Learned estimates of DFT results for materials that may not exist (not simulated directly):

* Zr8Zn7HgO24 in C2: ML-r²SCAN, quasi-harmonic to first order mean linear thermal expansion at 300 K by r2SCAN 6.8 10⁻⁶/K